Properties predicted by machine learning for materials that may not exist (not first-principles results):

ML-r²SCAN+SOC run on C10H4F4N2O2 [C2/c] finished: linear spin-splitting coefficient of the conduction band = 0.0000 eV Å
ML-r²SCAN+SOC run on Cs4Ru2OF10 [Pbca] finished: linear spin-splitting coefficient of the conduction band = 0.0000 eV Å
ML-r²SCAN+SOC run on Rh4NbO8Br [Pbcn] finished: linear spin-splitting coefficient of the conduction band = 0.0000 eV Å
ML-r²SCAN+SOC run on BeHfGe2O7 [C2] finished: linear spin-splitting coefficient of the conduction band = 0.0795 eV Å
ML-r²SCAN+SOC run on CsLiCdSbCl7 [P2_1/m] finished: linear spin-splitting coefficient of the conduction band = 0.0000 eV Å
ML-r²SCAN+SOC run on Rb4Be3O5 [C2/c] finished: linear spin-splitting coefficient of the conduction band = 0.0000 eV Å
ML-r²SCAN+SOC run on Cs7Sn8As7O30 [P-1] finished: linear spin-splitting coefficient of the conduction band = 0.0000 eV Å
ML-r²SCAN+SOC run on BaScBO4 [P2_1/m] finished: linear spin-splitting coefficient of the conduction band = 0.0000 eV Å
ML-r²SCAN+SOC run on ordered Na2LuMo0.5W0.5AsO8 [Ibca] finished: linear spin-splitting coefficient of the conduction band = 0.0000 eV Å
ML-r²SCAN+SOC run on Ag3TeS3Br [R3m] finished: linear spin-splitting coefficient of the conduction band = 0.1858 eV Å
ML-r²SCAN+SOC run on CdO2 [Pa-3] finished: linear spin-splitting coefficient of the conduction band = 0.0000 eV Å
ML-r²SCAN+SOC run on Ba7La4F26 [P2_1/c] finished: linear spin-splitting coefficient of the conduction band = 0.0000 eV Å
ML-r²SCAN+SOC run on Ag2SnGe2O6(OH)2 [P-1] finished: linear spin-splitting coefficient of the conduction band = 0.0000 eV Å
ML-r²SCAN+SOC run on PbLaAuSe3 [P2_1/m] finished: linear spin-splitting coefficient of the conduction band = 0.0000 eV Å
ML-r²SCAN+SOC run on K2Zn3(TiO3)4 [Pna2_1] finished: linear spin-splitting coefficient of the conduction band = 0.0551 eV Å
ML-r²SCAN+SOC run on Ca8La3Cd2In3Se19 [Cmc21] finished: linear spin-splitting coefficient of the conduction band = 0.0834 eV Å